Surrogate-model predictions

ML-predicted HSE06 run on alpha-Al2O3 (space group R-3c), C at an Al site next to Cu at an Al site finished: binding energy of the complex formed via C_Al(-3) + Cu_Al(-2) → C_Al–Cu_Al(-5) = -0.85 eV